Read every value below as a machine-learned estimate of what the stated method would give, not as a calculation or measurement. Some random noise has been added.

For a system consisting of substitutional N on the Si site at the interface of NbPt2 on Si(111) (remark: an idealized interface), the ML-estimated r²SCAN interfacial dopant segregation energy is -2.6 eV.
Going by ML-estimated r²SCAN, the interfacial work of separation for the NiAl(110)/Al-terminated Ti2AlC(0001) interface with an amount of Zr equivalent to 0.31 ML (remark: not checked against measurements) should be 2.12 J/m².
Entry for the Sr–F complex (Sr(Ge)–F(Ge)) in zinc-blende SiGe (F-43m, #216, an ordered alloy): ML-estimated HSE06 binding energy E_b (neutral pair from neutral constituents, energy cost of separating the pair) = about 3.1 eV.
Entry for a vacant site bordered by three S in substitutional positions in Si-I after capturing the Au_i defect (remark: all defects neutral): ML-estimated HSE06 interstitial trapping energy = 2.88 eV.
